Estimates, from a fitted model

For each compound: ML-estimated highest optical phonon frequency [cm-1]; ML-estimated thermal conductivity [W/mK]; ML-estimated melting temperature T_m [K]
MnW2O6: 850 5.7 1674
SbCrI2: 240 1.48 832
Cs2LiMn(MgN)6: 690 2.86 1391
Sn3As2I3O4F9: 970 1.05 646
RuBr2S [No. 71]: 440 2.61 709
MnMgO2: 470 8.7 2210
Mg2MnMoO6: 790 2.77 1568
K2Al12C3O23: 1400 3.20 1631
Mn11SeCl11: 310 1.53 970
CsGeAsO [No. 140]: 760 1.57 988
CuPt2S3: 400 6.4 1260
Cs5Re2H19: 1900 1.38 607
Mg0.45Cr2.55O4: 670 8.6 2380
Sr2AlN2F: 800 1.85 1607
Er2Pd2In: 190 18.1 1548
HGdBr4O12: 1300 1.32 596
LaAl2.98Ga0.02B4O12: 1400 6.6 1564
Na0.18K2.82WO8: 910 1.17 875
S5Sb2: 430 1.70 681
Pr2Pt2O7: 650 4.98 1937
Sr3Sn2MoO9: 780 3.09 2002
Li2Co3Cu4W2O14: 850 2.30 1427
ZnGeSb2: 240 7.4 770
RbP: 430 1.19 897
H0.5V0.2As0.8O2 [Fdd2]: 1900 1.56 667
Cs2K2Cl6: 250 0.74 638
KGa3ICl9: 420 0.75 454
LiAsCl6: 390 1.39 384
CdZrO3 [No. 221]: 660 5.5 2095
Si6I4O2 [No. 14]: 900 2.37 836
Ni4Ta2O9: 810 4.92 2090
Os0.4Ru0.6O2: 730 26.3 1756